Machine-learning estimates for real and hypothetical materials (not simulated directly)

## tetragonal Ba₂RhH₄ (space group I4/mmm), point defect V_Ba⁰, under barium-rich conditions
ML-r²SCAN+rVV10 results
defect formation enthalpy ΔH_f: 2.67 eV

## tetragonal NiPdAl₂Si₂ (space group P4̄m2), point defect V_Ni⁰, under nickel-rich conditions
ML-DFT (r2SCAN) results
defect formation enthalpy ΔH_f: 2.21 eV

## tetragonal SrNi₂Ge₂ (space group I4/mmm), point defect V_Sr⁰, under strontium-rich conditions
ML-DFT (r2SCAN) results
defect formation enthalpy ΔH_f: 3.45 eV

## orthorhombic NiOs₂Al₃ (space group Cmmm), point defect V_Os⁰, under osmium-rich conditions
ML-DFT (r2SCAN) results
defect formation enthalpy ΔH_f: 1.31 eV

## ScCo6Ge4 (space group R-3m), neutral Co vacancy, Co-rich
ML-DFT (r2SCAN) results
defect formation enthalpy ΔH_f: 0.20 eV

## orthorhombic Nb₂Te₃ (space group Iba2), point defect V_Te⁰, under tellurium-rich conditions
ML-r²SCAN+U results
defect formation enthalpy ΔH_f: 2.93 eV

## Sn7TiO16 (space group Immm), neutral Sn vacancy, Sn-rich
ML-DFT (r2SCAN) results
defect formation enthalpy ΔH_f: 11.83 eV

## trigonal Ag₂ScInO₄ (space group P3̄m1), point defect V_O⁰, under oxygen-rich conditions
ML-DFT (r2SCAN) results
defect formation enthalpy ΔH_f: 3.81 eV

## monoclinic lanthanum oxide (La₂O₃) (space group C2/m), point defect V_La⁰, under lanthanum-rich conditions
ML-DFT (r2SCAN) results
defect formation enthalpy ΔH_f: 12.12 eV

## In3AlP4 (space group P-43m), neutral In vacancy, In-rich
ML-r²SCAN+rVV10 results
defect formation enthalpy ΔH_f: 4.78 eV

## monoclinic Mg₂Ti₇O₁₅ (space group P2₁/m), point defect V_O⁰, under oxygen-rich conditions
ML-DFT (r2SCAN) results
defect formation enthalpy ΔH_f: 5.72 eV

## monoclinic Th₂Ac₂RuHg₂ (space group C2/m), point defect V_Hg⁰, under mercury-rich conditions
ML-DFT (r2SCAN) results
defect formation enthalpy ΔH_f: 1.54 eV

## Ga4GeSb2Se (space group I-42m), neutral Se vacancy, Se-rich
ML-r²SCAN+rVV10 results
defect formation enthalpy ΔH_f: 3.54 eV

## triclinic nitrogen dioxide (NO₂) (space group P1), point defect V_O⁰, under oxygen-rich conditions
ML-r²SCAN+U results
defect formation enthalpy ΔH_f: 0.80 eV

## hexagonal Y₁₆CuSi₃₂Ni₂₄Ru₇ (space group P6̄2m), point defect V_Y⁰, under yttrium-rich conditions
ML-DFT (r2SCAN) results
defect formation enthalpy ΔH_f: 4.08 eV

## hexagonal Mn₄Se₃S (space group P6₃mc), point defect V_Se⁰, under selenium-rich conditions
ML-r²SCAN+rVV10 results
defect formation enthalpy ΔH_f: 4.03 eV

## Sc5TiAs6 (space group C2/m), neutral As vacancy, As-rich
ML-DFT (r2SCAN) results
defect formation enthalpy ΔH_f: 3.57 eV

## orthorhombic AlAsSe (space group Cmmm), point defect V_Se⁰, under selenium-rich conditions
ML-r²SCAN+rVV10 results
defect formation enthalpy ΔH_f: 3.06 eV

## orthorhombic barium thiosilicate (Ba₂SiS₄) (space group Ama2), point defect V_S⁰, under sulfur-rich conditions
ML-r²SCAN+rVV10 results
defect formation enthalpy ΔH_f: 3.19 eV

## monoclinic TlZnAsO₄ (space group P2₁), point defect V_O⁰, under oxygen-rich conditions
ML-r²SCAN+rVV10 results
defect formation enthalpy ΔH_f: 2.50 eV

## cubic lanthanum zirconate (La₂Zr₂O₇) (space group Fd3̄m), point defect V_O⁰, under oxygen-rich conditions
ML-DFT (r2SCAN) results
defect formation enthalpy ΔH_f: 6.60 eV

## trigonal K₂HfN₂ (space group P3̄m1), point defect V_N⁰, under nitrogen-rich conditions
ML-DFT (r2SCAN) results
defect formation enthalpy ΔH_f: 2.87 eV

## MgAl2HfN4 (space group P-3m1), neutral N vacancy, N-rich
ML-DFT (r2SCAN) results
defect formation enthalpy ΔH_f: 4.20 eV

## monoclinic Lu₆Zr₂₁C₂₆ (space group Pm), point defect V_Zr⁰, under zirconium-rich conditions
ML-DFT (r2SCAN) results
defect formation enthalpy ΔH_f: 6.55 eV